rhombohedral BaTiO3(11-20) covered by CsCl-type HoRh(110) by ML-r2SCAN+rVV10 with HSE06 band edges (remark: this method failed a lab check; 4f levels left out) => Schottky barrier Φp 3.53 eV
hexagonal AlN(10-10) covered by 3C-Ag(111) by ML-r2SCAN+rVV10 with HSE06 band edges (remark: this method failed a lab check) => Schottky barrier Φp 2.60 eV
cubic spinel ZnAl2S4(110) covered by tetragonal CoSn2(100) by ML-r2SCAN+rVV10 with HSE06 band edges (remark: this method failed a lab check) => Schottky barrier Φp 2.31 eV
zircon-type ZrSiO4(110) covered by hexagonal Ti2AlC(0001) by ML-r2SCAN+rVV10 with HSE06 band edges (remark: this method failed a lab check) => Schottky barrier Φp 5.21 eV
orthorhombic LaYO3(100) covered by tetragonal TiH2(101), coincidence cell 2 by ML-r2SCAN+rVV10 with HSE06 band edges (remark: this method failed a lab check) => Schottky barrier Φp 4.12 eV
Im-3m Ta(100) on Ia-3 AgSbF6(100), fit 2 by ML-r2SCAN+rVV10 with HSE06 band edges (remark: this method failed a lab check) => Schottky barrier Φp 3.26 eV
orthorhombic GeS(100) covered by rhombohedral Bi(0001) by ML-r2SCAN+rVV10 with HSE06 band edges (remark: this method failed a lab check) => Schottky barrier Φp 0.91 eV
orthorhombic LaYO3(001) covered by hexagonal Ti2AlC(0001) by ML-r2SCAN+rVV10 with HSE06 band edges (remark: this method failed a lab check) => Schottky barrier Φp 4.68 eV
hexagonal AlN(10-10) covered by hexagonal Hf2S(10-12) by ML-r2SCAN+rVV10 with HSE06 band edges (remark: this method failed a lab check) => Schottky barrier Φp 3.41 eV
rhombohedral CuAlO2(01-12) covered by orthorhombic perovskite SrNbO3(100) by ML-r2SCAN+rVV10 with HSE06 band edges (remark: this method failed a lab check) => Schottky barrier Φp 2.55 eV
P6/mmm YCo5(10-10) on Ia-3 Mg3P2(100) by ML-r2SCAN+rVV10 with HSE06 band edges (remark: this method failed a lab check) => Schottky barrier Φp 1.68 eV
monoclinic VS4(010) covered by tetragonal TiAl(001) by ML-r2SCAN+rVV10 with HSE06 band edges (remark: this method failed a lab check) => Schottky barrier Φp 0.82 eV
orthorhombic LaOS(201) covered by B2 ThTe(100) by ML-r2SCAN+rVV10 with HSE06 band edges (remark: this method failed a lab check) => Schottky barrier Φp 1.66 eV
orthorhombic FeSe2(001) covered by tetragonal MoO2(100) by ML-r2SCAN+rVV10 with HSE06 band edges (remark: this method failed a lab check) => Schottky barrier Φp 0.81 eV
orthorhombic Ag2GeO3(001) covered by cubic TiW(110) [bcc (110)] by ML-r2SCAN+rVV10 with HSE06 band edges (remark: this method failed a lab check) => Schottky barrier Φp 1.30 eV
Fm-3m LaSb(100) on Pmc21 AlGaN2(110) [wurtzite (10-10)], fit 2 by ML-r2SCAN+rVV10 with HSE06 band edges (remark: this method failed a lab check) => Schottky barrier Φp 2.62 eV
trigonal GaPO4(0001) covered by fcc Cu(110) by ML-r2SCAN+rVV10 with HSE06 band edges (remark: this method failed a lab check) => Schottky barrier Φp 4.12 eV
tetragonal NbO2(101) covered by rhombohedral MoB2(10-14) by ML-r2SCAN+rVV10 with HSE06 band edges (remark: this method failed a lab check) => Schottky barrier Φp 1.05 eV
rhombohedral MoS2(0001) covered by tetragonal MnGa(001) by ML-r2SCAN+rVV10 with HSE06 band edges (remark: this method failed a lab check) => Schottky barrier Φp 0.85 eV
SiC(110) (F-43m) covered by tetragonal MnPd(001) by ML-r2SCAN+rVV10 with HSE06 band edges (remark: this method failed a lab check) => Schottky barrier Φp 1.59 eV
P63mc Ru7B3(11-20) on Pnma BiF3(100) by ML-r2SCAN+rVV10 with HSE06 band edges (remark: this method failed a lab check) => Schottky barrier Φp 3.72 eV
rhombohedral CuAlO2(01-12) covered by body-centered cubic V(100) by ML-r2SCAN+rVV10 with HSE06 band edges (remark: this method failed a lab check) => Schottky barrier Φp 2.21 eV
tetragonal SrCu2O2(100) covered by orthorhombic Pt3Ge2(100) by ML-r2SCAN+rVV10 with HSE06 band edges (remark: this method failed a lab check) => Schottky barrier Φp 1.31 eV
tetragonal ZnSnAs2(101) covered by cubic MgPd(110) by ML-r2SCAN+rVV10 with HSE06 band edges (remark: this method failed a lab check) => Schottky barrier Φp 0.37 eV
orthorhombic Bi2SiO5(100) covered by monoclinic MoO2(10-1) by ML-r2SCAN+rVV10 with HSE06 band edges (remark: this method failed a lab check) => Schottky barrier Φp 2.74 eV
tetragonal AgIn5Se8(001) covered by TiSi2(001) (Fddd) by ML-r2SCAN+rVV10 with HSE06 band edges (remark: this method failed a lab check) => Schottky barrier Φp 1.06 eV
trigonal MgBr2(0001) covered by hexagonal Mg(0001) by ML-r2SCAN+rVV10 with HSE06 band edges (remark: this method failed a lab check) => Schottky barrier Φp 4.14 eV
orthorhombic SrCO3(001) covered by cubic MgAg(110) by ML-r2SCAN+rVV10 with HSE06 band edges (remark: this method failed a lab check) => Schottky barrier Φp 4.84 eV
orthorhombic As2O5(100) covered by hexagonal NbSe2(0001), coincidence cell 2 by ML-r2SCAN+rVV10 with HSE06 band edges (remark: this method failed a lab check) => Schottky barrier Φp 3.41 eV
tetragonal AlInAs2(001) [zincblende (100)] covered by cubic LaMg(111) by ML-r2SCAN+rVV10 with HSE06 band edges (remark: this method failed a lab check) => Schottky barrier Φp 0.90 eV
Pm-3m FeCo(110) on I-42d CuGaTe2(110) by ML-r2SCAN+rVV10 with HSE06 band edges (remark: this method failed a lab check) => Schottky barrier Φp 0.67 eV
Pnma Ni2Si(001) on P41212 TeO2(101) by ML-r2SCAN+rVV10 with HSE06 band edges (remark: this method failed a lab check) => Schottky barrier Φp 2.47 eV